crystal, space group, method, modulus of elasticity in shear [GPa]
La3AuIn3Sn2, P-62m, ML-r2SCAN, 22.5
Zr3Ni2Bi3Te, P6_3/mcm, ML-r2SCAN, 34.8
Ca4Mn2O7, Cmce, ML-r2SCAN+U, 64
Ag2ZnSiO4, Pc, ML-r2SCAN, 19.6
NbAgSe3, C2/m, ML-r2SCAN, 14.2
NaAlO2, Pna2_1, ML-r2SCAN, 45.6
Ti4NbSi2Sn2Pt4, P1, ML-r2SCAN, 65
BaCu2O4, Cmmm, ML-r2SCAN, 28.5
HfMn6Ge6, P6/mmm, ML-r2SCAN, 107
Ga3BN4, P1, ML-r2SCAN, 130
Ta2Zr3CoC2, R3m, ML-r2SCAN, 87
Ra3O2(MgO4), Cm, ML-r2SCAN, 25.8